Machine-learning estimates, not calculations

With ML-predicted HSE06, we obtain for one O atom in an interstitial position adjacent to F at a site normally held by Ge in germanium a neutral binding energy of 1.14 eV.
Calculations on the first-neighbour pair formed by a vacant O site and La at a site normally held by Ti in anatase TiO2 with ML-HSE06 yield a binding energy associated with La_Ti(-1) + v_O(+2) → La_Ti–v_O(+1) of 0.36 eV.
Calculations on the F_N substitutional defect next to Te substituting for N in wurtzite GaN with ML-estimated HSE06 yield a E_B (neutral) of 1 eV.
Calculations on substitutional beryllium on the gallium sublattice next to a Ca_Ga substitution in In0.5Ga0.5As, with In and Ga in alternate (001) planes (the real alloy is mostly random) with ML-HSE06 yield a E_B (neutral) of 0.14 eV.
With surrogate HSE06, we obtain for C on O's site next to interstitial Cl in rutile SnO2 a binding energy (positive if they attract) (C_O(-1) + Cl_i(+1) → C_O–Cl_i(0)) of 1.43 eV.
With estimated HSE06, we obtain for a complex of an empty O lattice site and the Li_i defect at nearest-neighbour separation in cuprite Cu2O an association energy for v_O(0) + Li_i(0) → v_O–Li_i(0) of 0.25 eV.
Calculations on a nearest-neighbor pair of a W_Cd substitution and Se at a Te site in zinc-blende CdTe with ML-estimated HSE06 yield a complex binding energy for total charge +2 of 0.13 eV.
With surrogate HSE06, we obtain for the Na_Si-P_Si pair in alpha-quartz SiO2 (P3221) a pair binding energy at total charge -2 of 3.26 eV.
With ML-HSE06, we obtain for the F_Si-F_i pair in silicon a binding energy (positive if they attract) (between neutral defects) of 3.1 eV.
With surrogate HSE06, we obtain for Sn on Ga's site next to interstitial Ga in beta-Ga2O3 (C2/m) an energy lowering upon pairing, Sn_Ga(+1) + Ga_i(+1) → Sn_Ga–Ga_i(+2) of -0.23 eV.
With ML-HSE06, we obtain for the nearest-neighbour pair of the Mn-on-B substitution and the As-on-N substitution in cubic BN a charge-conserving binding energy for As_N(0) + Mn_B(+2) → As_N–Mn_B(+2) of 0.92 eV.
With ML-estimated HSE06, we obtain for an iron atom occupying a hafnium site next to potassium on the hafnium site in polar orthorhombic HfO2 a binding energy for Fe_Hf(0) + K_Hf(+1) → Fe_Hf–K_Hf(+1) of 0.9 eV.